ML estimates for real and hypothetical materials:

formula & space group & case & functional & remark & result \\
\hline
Ru2Rh6Pt & C2/m & (20-1) surface & ML-DFT-r2SCAN & - & work function 4.9 eV \\
Zr2AsN & P63/mmc & (0001) surface & ML-DFT-r2SCAN & - & work function 5.1 eV \\
tetragonal MoGeTe & P4/nmm & Ge–Te antisite pair, charge: 0 & ML-DFT-r2SCAN & - & energy to exchange two nearby atoms 1.9 eV \\
C12H12NaO12La & C2221 & - & ML-r²SCAN+rVV10 & - & hole mass 4 m_e \\
a-Dy0.6Al0.4O1.5 on a 4H-SiC substrate & - & - & ML-r²SCAN with hybrid band edges & a learned potential made the glass; this method failed a lab check; 4f levels left out & electron barrier 0.5 eV \\
orthorhombic BiBaCs & Pnma & - & ML-r²SCAN+rVV10 & - & electron effective mass 0.24 m_e \\
triclinic RbMnO5As & P-1 & at 300 K & ML-r²SCAN+U & - & isotopically pure lattice thermal conductivity 4 W/(m K) \\
fcc copper & - & dilute limit of La doping & ML-DFT-r2SCAN & - & heat of solution from its element 2.3 eV \\
SrCdS2 & Pnma & (101) surface & ML-r²SCAN+rVV10 & - & surface energy 0.7 J/m2 \\
tetragonal CoRaBr4 & I41/amd & - & ML-r²SCAN+U+rVV10 & - & predicted band gap 3.2 eV \\
orthorhombic VLu2O5 & P212121 & (001)-oriented surface & ML-r²SCAN+U & - & ionization potential 4.5 eV \\
monoclinic PtRh3La6 & P21/m & (20-1)-oriented surface & ML-DFT-r2SCAN & - & surface energy 0.7 J/m2 \\